1. MgHfRh2 in Fm-3m, (111) surface: ML-DFT-r2SCAN work function 3.78 eV
2. (100)-oriented Pt6Ir7Ga16 surface in Fm-3m, No. 225: ML-DFT-r2SCAN work function 4.66 eV
3. (112)-oriented HfNbSb surface in Pnma, No. 62: ML-DFT-r2SCAN work function 4.01 eV
4. (001)-oriented Ag3Sb surface in Pmmn, No. 59: ML-DFT-r2SCAN work function 4.46 eV
5. CeMnN2 in Pnma, (012) surface: ML-DFT-r2SCAN work function 3.09 eV
6. (110)-oriented Y10Ho6Sn5Pd9 surface in P4_2mc, No. 105: ML-DFT-r2SCAN work function 3.42 eV
7. (001)-oriented Li2BaGe surface in Pmmn, No. 59: ML-DFT-r2SCAN work function 1.88 eV
8. Na2Sr3Nb7O17 in R3m, (11-20) surface: ML-DFT-r2SCAN work function 3.28 eV